compound & space group & theory & remark & predicted band gap [eV] \\
\hline
PbMg$_{11}$Zn$_{24}$O$_{36}$ & Fmm2 & ML-evGW0 & - & 2.92 \\
Ba2HoTiO6 & P4/mmm & ML-DFT-HSE06 & 4f levels left out & 0.00 \\
MnAlSbO$_{5}$ & Pbam & ML-evGW0 & - & 2.87 \\
Na4Mg3Ni3F16 & Pc & ML-DFT-HSE06 & - & 6.43 \\
Mg$_{15}$PdSn$_{8}$O$_{32}$ & Pmm2 & ML-DFT-HSE06 & - & 2.53 \\
Li3In2GaSe6 & C2 & ML-DFT-HSE06 & - & 2.66 \\
Mg2In8As7PSe2 & P63mc & ML-DFT-HSE06 & - & 0.92 \\
BaCdB$_{8}$Te$_{14}$ & Pmn2$_{1}$ & ML-DFT-HSE06 & - & 1.62 \\
PbHf2O5 & Cmmm & ML-DFT-HSE06 & - & 3.11 \\
Ba$_{3}$O(TeO$_{3}$)$_{2}$ & P2/c & ML-DFT-HSE06 & - & 3.63 \\
TiZrBr8 & I-4m2 & ML-DFT-HSE06 & - & 2.76 \\
Cs$_{3}$LiZn$_{2}$Br$_{9}$ & P-3m1 & ML-DFT-HSE06 & - & 0.00 \\